Machine-learning estimates, not calculations

Task: estimate the ML-predicted r2SCAN+rVV10 result for Ti$_{3}$InN(110) deposited on Hf$_{3}$Ge$_{2}$(110).
Answer: ideal work of separation 4 J/m2